| formula | symmetry | functional | Fröhlich polaron constant α of conduction electrons |
|---|---|---|---|
| zirconium nitride fluoride | P2_1/c, no. 14 | ML-r²SCAN | 2.1 |
| MgCd2CoSi4P8 | P-1 | ML-r²SCAN | 0.36 |
| Sm2La3LiSiO11 | P2/m, no. 10 | ML-r²SCAN | 4 |
| C10H12BrNO4 | P-1 | ML-r2SCAN+U | 6 |